SiC(11−20) (4H structure) covered by Ag(111); ML-r2SCAN+rVV10 (remark: this method failed a lab check); work of adhesion Wad (at most 2γ_metal): 1.9 J/m^2
Ca2NiF6 (Immm); ML-r2SCAN with spin–orbit coupling; valence-band spin-splitting strength αv: 0.000 eV Å
Sr8La8CuGe10Rh (I-4); ML-r²SCAN; spin polarisation at the Fermi level: -12 %
Dy3Mn2CuSe10 (P1); ML-r²SCAN; cohesive energy of the solid: 4.2 eV atom⁻¹
MnRh4Al3 (Pmmm); ML-r²SCAN; ωp,min: 3.5 eV
BaMg5Sn2 (Immm); ML-r²SCAN; T_vis of a 10 nm film: 16 %
Sr2MgHgPb2Cl12 (P-1); ML-r2SCAN+rVV10; predicted Eg^dir (with SOC): 3.1 eV
TiTe2(0001) [P-3m1] on Sb2S3(100) [Pnma]; ML-r2SCAN+rVV10 with HSE06 band edges (remark: this method failed a lab check); Schottky barrier Φp: 0.8 eV
Sr4Nb3O10 (I4/mmm); ML-r²SCAN (remark: probably metallic, and in good metals electrons carry most of the heat); lower limit of lattice thermal conductivity: 1.4 W/(m K)
Ga2Si2O7 (Pnma), (010) surface plane; ML-r²SCAN; occupied surface-state energy referenced to the valence band top: 0.27 eV
SrY2O4 (Pmmm); ML-r²SCAN; frequency of the most intense IR-active phonon: 269 cm-1
Na3MoO3F3 (R3); ML-r²SCAN; highest polar LO phonon frequency: 947 cm-1
TlGaBO5 (P-6m2); ML-r2SCAN+U; inverse volume compressibility: 133 GPa
ZnAlMn4S8 (F-43m); ML-r²SCAN; spin polarisation at the Fermi level: 94 %
LuMgCrS4 (Imma), absolute temperature 300 K; ML-r²SCAN; ω at 50% κph accumulation: 41 cm-1
Ca3In3Ge6Te4S8 (Cm); ML-r²SCAN; interband ε2 at 3 eV: 12